ML-r²SCAN gives an isolated Ag impurity in Cu [Fm-3m] a heat of solution with respect to the pure elemental solute of 0.6 eV.
ML-r2SCAN+U predicts that SrCoIrO6 [P312] has an effective mass (holes) of 6 m_0.
ML-r²SCAN gives amorphous Zn0.58In0.38Sn0.04Ox (remark: a learned potential made the glass) a static dielectric constant ε_0 of 14.
ML-r²SCAN predicts that CeIn14FeSb9P7 [P4mm] has a bulk modulus K of 52 GPa.
ML-r²SCAN gives Hf4Ru4Ga2SbAs [I-42m] a shear elastic modulus of 82 GPa.
ML-r²SCAN gives CuSi3 [R-3m] a bulk modulus K of 103 GPa.
ML-r2SCAN+rVV10 with HSE06 band edges predicts that the indium self-interstitial (In_i) in In2AlSb3 [P4_2/mnm] (remark: further charges may be stable) has an E(0/+1) - E_VBM of 0.9 eV.
ML-r²SCAN predicts that Zr3Sc8Ni5Ge15 [Pbcm] has a bulk modulus K of 118 GPa.
ML-r²SCAN predicts that Rb2KCu3P2 [R-3m] (remark: without LO-TO splitting) has a top zone-centre optical mode of 379 cm⁻¹.
ML-r2SCAN with HSE06 band edges gives V3Pd on β-Ga2O3(100) (remark: this method failed a lab check) a Schottky barrier to the conduction band of 0.2 eV.
ML-r2SCAN+rVV10 with HSE06 band edges gives a film of Re(0001) on SrF2(111) a Schottky barrier to the conduction band of 3.4 eV.
ML-r2SCAN+U predicts that the GdYU2O9(1-10) surface [P1] has a surface energy σ of 0.9 J/m².
ML-r2SCAN with HSE06's shift gives amorphous Hf0.42La0.29Ti0.29O1.86 (remark: a learned potential made the glass; this method failed a lab check) an estimated optical band gap E_g from the Tauc plot of 4.5 eV.
ML-r2SCAN+rVV10 gives In2SiMo2Se6O [P3m1] a mean linear CTE at 300 K of 8 ×10⁻⁶ K⁻¹.
ML-r²SCAN predicts that Na2SeO4 [Fddd] (remark: without LO-TO splitting) has a top zone-centre optical mode of 894 cm⁻¹.
ML-r2SCAN+rVV10 gives the K2Li2HfCd7Se11(10-1) surface [C2/c] a surface energy σ of 0.4 J/m².
ML-r2SCAN+rVV10 with HSE06 band edges predicts that the cubic C(100)/chalcopyrite CuInTe2(001) heterointerface, fit 3 has a valence band offset of the film with respect to the substrate of -1.2 eV.
ML-r²SCAN gives a neutral missing oxygen atom (V_O) in LiAcSiO4 [P4_122] (in the oxygen-rich limit) a defect formation energy of 6.2 eV.
ML-r²SCAN predicts that Bi2Te2S [R-3m] has an electronic part of the relative permittivity at the r²SCAN level of 18.
ML-r2SCAN+rVV10 predicts that the sodium–silver anti-site defect pair in NaAg2PS4 [I-42m] (charge: 0) has a formation energy of a pair of neighbouring anti-site defects of 0.3 eV.
ML-HSE predicts that CoTaWO6 [P42nm] has an estimated band gap of 1.7 eV.
ML-rev-vdW-DF2 predicts that the (001) surface of Sc6CP2S3 [C2/m] has an E_vac − E_F of 4.3 eV.
ML-r2SCAN+rVV10 with HSE06 band edges gives a film of Rh(111) on SrF2(110) a Schottky barrier to the conduction band of 4.4 eV.
ML-r2SCAN+rVV10 with HSE06 band edges gives cubic YP(100)/fluorite CaF2(111) (remark: this method failed a lab check) a Schottky barrier to the conduction band of 2.9 eV.